# A fitted model's guesses (not first-principles results)

orthorhombic francium bismuth chloride FrBi₂Cl₇ (space group Cmmm, #65)
functional: ML-r2SCAN + SOC
r2SCAN band gap with spin-orbit coupling: 1.43 eV

monoclinic CrSiAg₄N₂O₄ (space group Cm, #8)
functional: ML-r2SCAN + SOC
r2SCAN band gap with spin-orbit coupling: 0.80 eV

cubic potassium thallium aluminum fluoride K₂TlAlF₆ (space group Fm3̄m, #225)
functional: ML-r2SCAN + SOC
r2SCAN band gap with spin-orbit coupling: 5.30 eV

Mg2Zr3O8 (space group P63mc)
functional: ML-r2SCAN + SOC
r2SCAN band gap with spin-orbit coupling: 4.33 eV

Ba2S7Br (space group P21/m)
functional: ML-r2SCAN + SOC
r2SCAN band gap with spin-orbit coupling: 1.38 eV

tetragonal NaClO₂ (space group P4₂/ncm, #138)
functional: ML-r2SCAN + SOC
r2SCAN band gap with spin-orbit coupling: 3.07 eV

triclinic Cr₅H₁₀Br₇NaO₂ (space group P1̄, #2)
functional: ML-r2SCAN + SOC
r2SCAN band gap with spin-orbit coupling: 1.33 eV

monoclinic C₇H₁₁NO₃Se (space group Cc, #9)
functional: ML-r2SCAN + SOC
r2SCAN band gap with spin-orbit coupling: 4.56 eV

monoclinic RuSi₃As₂ (space group C2/c, #15)
functional: ML-r2SCAN + SOC
r2SCAN band gap with spin-orbit coupling: 0.71 eV

CdIn4As4Po (space group R3m)
functional: ML-r2SCAN + SOC
r2SCAN band gap with spin-orbit coupling: 0.00 eV

Na8Ni8I3Br21 (space group R-3)
functional: ML-r2SCAN + SOC
r2SCAN band gap with spin-orbit coupling: 1.53 eV

rhombohedral In₄ZnAs₄Se (space group R3m, #160)
functional: ML-r2SCAN + SOC
r2SCAN band gap with spin-orbit coupling: 0.10 eV